Output of a DFT surrogate for possibly hypothetical materials:

## SmEr9Bi2Pt2Sn7Ge2TiO42 (C2/m, monoclinic), temperature: 300
ML-r2SCAN results
isotope-pure κph at T = 300 K, averaged over directions (BTE, r2SCAN): 2.2 W/(m K)

## PdGeS3 (Cmc21, orthorhombic), calculated at 300 K
ML-r2SCAN+rVV10 results
κ_lat without phonon-isotope scattering: 12 W/(m K)